ML-DFT-r2SCAN predicts that the (100) surface of Mg3P2O8 [Cmce] (from the bulk band edges) has an ionization energy of 8.29 eV. ML-r2SCAN+D3 gives Ge<sub>41</sub>Te<sub>43</sub>S<sub>16</sub> glass (remark: a learned potential made the glass) a formation energy per atom (ΔE<sub>f</sub>) of -0.02 eV/atom. an ML model of a dielectric-dependent hybrid with spin–orbit coupling predicts that β-Ga2O3/β-Al0.25In0.5Ga1.25O3 on β-Al0.75In0.25GaO3(010) (remark: this method failed a lab check) has an E<sub>c</sub>(second layer) - E<sub>c</sub>(first layer) of -0.30 eV. ML-DFT-r2SCAN gives OReTi₃ [Cmcm] an estimated band gap E<sub>g</sub> of 0.00 eV. ML-DFT-HSE06 predicts that amorphous Sc68Mg18Y14 oxynitride with 32% N (remark: a learned potential made the glass) has an estimated energy gap including band tails of 3.52 eV. ML-r2SCAN+rVV10 gives monoclinic AuBi<sub>2</sub>Cs<sub>4</sub>In<sub>7</sub> [No. 4] an electron effective mass m* of 0.46 m0. ML-DFT-r2SCAN gives the (01-12) surface of InGa3S5 [R32] (from the bulk band edges) an ionization energy of 5.99 eV. an ML model of the study of a defect (r2SCAN+rVV10, against HSE06's band edges) gives substitutional arsenic on the sulfur site in orthorhombic AlCuSSe [No. 24] (remark: further charges may be stable) a formation energy of the defect with the Fermi level at mid-gap, under growth conditions that favour it of 0.69 eV. ML-r2SCAN+rVV10 with HSE06 band edges gives Tl(0001) on top of Ta<sub>2</sub>O<sub>5</sub>(111) a Φ<sub>Bn</sub> of 0.78 eV. ML-DFT-r2SCAN gives a neutral ruthenium monovacancy in monoclinic LiO<sub>2</sub>Ru [No. 12] (under ruthenium-rich conditions) a formation enthalpy of 0.35 eV. ML-r2SCAN with HSE06 band edges gives a native strontium interstitial in monoclinic LaN<sub>4</sub>ReSr [No. 11] (in the growth environment that most promotes this defect) (remark: further charges may be stable) a formation energy ΔE<sub>f</sub> with the Fermi level at the center of the bandgap of 0.79 eV. ML-DFT-r2SCAN gives monoclinic Fe<sub>2</sub>InSc<sub>2</sub> [No. 12] a ħω_p of 2.16 eV. ML-r2SCAN with HSE06 band edges predicts that substitutional magnesium on the tantalum site in triclinic C<sub>2</sub>O<sub>6</sub>Ta [No. 1] (remark: further charges may be stable) has a (0/-1) defect level above the top of the valence band of 1.50 eV. ML-DFT-HSE06 gives Pt3As2S2 [I213] an estimated band gap E<sub>g</sub> of 0.00 eV. ML-DFT-r2SCAN gives triclinic Al<sub>2</sub>Ba<sub>2</sub>Ga<sub>3</sub>InSe<sub>5</sub>Te<sub>5</sub> [No. 1] an estimated band gap E<sub>g</sub> of 1.95 eV. ML-DFT-r2SCAN gives amorphous Si66Sc15Mg14Al5 oxynitride with 35% N (remark: a learned potential made the glass) a formation energy per atom (ΔE<sub>f</sub>) of -2.33 eV/atom.